Properties predicted by machine learning for real and hypothetical materials (not first-principles results).

[ML-r2SCAN+rVV10] MoP(101̄1) with a NaInSe₂(101̄4) overlayer (remark: this method failed a lab check): ideal work of separation = 1.5 J/m2
[ML-r2SCAN+rVV10] LiO(0001) with a RbAu(110) overlayer (remark: this method failed a lab check): ideal work of separation = 0.9 J/m2
[ML-r2SCAN+rVV10] P-43n Ag3PO4(110) on Pnma GeSe(100) (remark: this method failed a lab check): ideal work of separation = 0.8 J/m2
[ML-r2SCAN+rVV10] Zn₃Mo₂O₉(001) with a ScTaO₄(110) overlayer (remark: this method failed a lab check): ideal work of separation = 1.2 J/m2
[ML-r2SCAN+rVV10] Bi₂O₂Se(103) with a Cu₂ZnSnSe₄(100) overlayer (remark: this method failed a lab check): ideal work of separation = 0.6 J/m2
[ML-r2SCAN+rVV10] P43212 Cu2S(101) on I-42d CuInSe2(110) (remark: this method failed a lab check): ideal work of separation = 0.7 J/m2
[ML-r2SCAN+rVV10] GaP(110) with a tetragonal BaTiO₃(100) overlayer (remark: this method failed a lab check): ideal work of separation = 0.7 J/m2
[ML-r2SCAN+rVV10] LiRhO₂(0001) with a SrF₂(111) overlayer, lattice match 2 (remark: this method failed a lab check): ideal work of separation = 0.6 J/m2